Surrogate-model predictions (not simulated directly)

Crystal; Symmetry; Case; Theory; Remark; Result
I4/mmm Ba2HfS4(001) on I41/amd HfSiO4(110); -; -; ML-r2SCAN+rVV10 with HSE06 band edges; -; barrier height for holes going from Ba2HfS4 to HfSiO4 3.24 eV
(001) Y2Ga2Co2NiIr surface; C2/m; -; ML-RPBE; -; adsorption energy of atomic hydrogen at the GGA-RPBE level -0.62 eV
Rb3ErO3; C2/m; As on Er's site; ML-DD-RSH-CAM; "further charges may be stable; 4f levels left out"; charge-state transition level (0/+1) referenced to the VBM 3.04 eV
Al3V3Se4S8; I222; -; ML-DD-r2SCANH with spin-orbit coupling; -; predicted bandgap 1.56 eV
Al3C2N; P63/mmc; -; ML-r2SCAN; -; predicted bandgap 1.18 eV
La4O4Se3(010) covered by LaRh(010); -; -; ML-r2SCAN+rVV10 with HSE06 band edges; this method failed a lab check; Schottky barrier height for electrons 0.32 eV
Mg3Ru2O7; Pmn21; -; ML-r2SCAN+U; -; E_form -2.07 eV atom⁻¹
CsTl2YI6; Pmc21; -; ML-r2SCAN+rVV10; -; electron effective mass 1.34 m_e
K3NaTc2O8; C2/m; -; ML-r2SCAN; -; electron effective mass 6.7 m_e
Co3O4(111)/Ba2ZnN2(101) interface; -; -; ML-r2SCAN+rVV10 with HSE06 band edges; -; barrier height for holes going from Co3O4 to Ba2ZnN2 -1.45 eV
KSnGeP3; C2221; -; ML-r2SCAN; -; static dielectric constant 12.9
amorphous S69As11Ga11Ge9; -; -; an ML model of a learned potential; -; density (d) 2.72 g/cc
Lu2Mn3O7; Pnnm; -; ML-r2SCANh; without LO-TO splitting; highest phonon wavenumber at q = 0 (without LO–TO splitting) 687 cm^-1
Zn2ScSbO6; R3; -; ML-r2SCAN+U; -; bulk modulus 185 GPa
ZrO2–crystalline Ta3AlC4 interface, interfacial oxygen 7 nm⁻²; -; -; ML-r2SCAN; "a learned potential made the glass; this method failed a lab check"; effective workfunction Φ_eff 3.79 eV
Mn2InIr3Se8; R-3m; -; ML-PBEsol; -; shear modulus G 30.3 GPa
amorphous Se43La32Zn23P2; -; -; ML-r2SCAN+rVV10; a learned potential made the glass; elastic modulus 48.8 GPa
CuScO2(11-22)/GaAs(110) interface; -; -; ML-r2SCAN+rVV10 with HSE06 band edges; -; barrier height for holes going from CuScO2 to GaAs -1.08 eV
CdPt3O6; Cmmm; (110) surface, from the bulk band edges; ML-r2SCAN; -; ionization potential (IP) 4.94 eV
stack with a mixed oxide of titanium (75%) and uranium (25%) between amorphous SiO2 and amorphous HfO2; -; -; ML-r2SCAN; "a learned potential made the glass; this method failed a lab check; the HfO2 is largely crystalline"; change in threshold voltage -0.181 V
interface between Co(0001) and olivine-structured Mg2SiO4(100); -; -; ML-r2SCAN+rVV10 with HSE06 band edges; -; Schottky barrier height for electrons 3.48 eV
CrSbSe3; Pnma; temperature: 300; ML-r2SCAN+rVV10; -; average lattice thermal conductivity κL at 300 K without isotope scattering (Boltzmann transport equation, r2SCAN) 2.37 W m-1 K-1
ordered In0.25Ga0.75N; P63mc; -; ML-r2SCAN; -; shear modulus G 93 GPa
Co16Zr3Ti12MoO48; Cm; -; ML-r2SCAN; -; bulk modulus 176 GPa